Wherever a method is named below, the value is a machine-learned estimate of what it would give, not a calculation or measurement. Some random noise has been added.

For reference, the estimated HSE06 trap binding energy (last interstitial only, all species neutral, positive if trapped) for one Li atom in an interstitial position held at a single SV defect in germanium is 2.1 eV.
At the estimated HSE06 level, the capture energy (drop in energy on adding one neutral interstitial to the neutral cluster) for one Na atom in an interstitial position bound to a vacancy with two Bi on neighbouring lattice sites in Si (Fd-3m) is about 1.3 eV.
Result for the Zn interstitial bound to a dopant-vacancy complex of composition SV in silicon (remark: all defects neutral), estimated HSE06 level, interstitial-to-cluster binding energy: 4.8 eV.
With estimated HSE06, the trap binding energy (last interstitial only, all species neutral, positive if trapped) for the complex formed when the Ag interstitial joins a dopant-vacancy complex of composition MgV in germanium is about 2.6 eV.
Within estimated HSE06, the binding energy (cost of moving the two defects far apart, all species neutral) for SiGe (F-43m) with a single Si vacancy sitting right next to a single Sc atom replacing Ge comes to 2.9 eV.
The table lists the estimated HSE06 binding energy (energy released when two neutral defects form a neutral pair) for the 1NN complex of Ga on a host lattice site with the Pt_Si substitutional defect in silicon as 0.0 eV.
Our estimated HSE06 estimate of the binding energy (energy released when two neutral defects form a neutral pair) for F occupying one Ge site as a nearest neighbour of Re substituting for Ge in SiGe (F-43m) is 1.6 eV.
The predicted stepwise interstitial binding energy for a single Ni interstitial bound to a vacancy whose nearest neighbours include four Al in germanium (remark: all defects neutral), using estimated HSE06, is about 1.87 eV.
Checked the estimated HSE06 trapping energy (energy released when the neutral cluster binds one more neutral interstitial) for the complex formed when an extra Mo atom between lattice sites joins a dopant-vacancy complex of composition Mg3V in germanium and got 2.73 eV.
If estimated HSE06 is used for the 1NN complex of an extra Ag atom between lattice sites with substitutional Nb in Ge (Fd-3m) (remark: all defects neutral), the resulting binding energy is 2.0 eV.
Checked the estimated HSE06 pair dissociation energy (energy needed to split the neutral pair into isolated neutral defects) for a defect pair in SiGe (F-43m) with the H interstitial next to the B-on-Ge substitution and got 1.3 eV.
